Machine-learning estimates, not calculations

Calculations on a vacancy of Hf next to interstitial O in monoclinic HfO2 [P21/c] with estimated HSE06 (remark: shallow levels aren't counted) yield a (+/0) level relative to the valence band maximum of 1.06 eV.